Output of a DFT surrogate (not first-principles results)

1. cubic Ba3 Ir2 O12 Sc2 [#224], neutral O monovacancy (VO), O-rich: ML-r²SCAN formation energy E_f 2.3 eV
2. hexagonal Ir3 Tc1 [#194], neutral Ir monovacancy (VIr), Ir-rich: ML-r²SCAN formation energy E_f 1.9 eV